{"compound": "monolayer GaSe in contact with Ta2Se", "method": "ML-r2SCAN+rVV10", "Wad (unrelaxed) [J/m2]": 0.28}